Ag3CaF6(001) surface (P2_1/c) (from the bulk band edges) was studied in ML-r2SCAN, where its ionization potential (IP) equals 6.42 eV.